Machine-learning estimates for real and hypothetical materials

With ML-r²SCAN+U, we obtain for Ca₃La₈Zn₃O₁₈ in Cc a hole effective mass mp* of 3.10 m_0.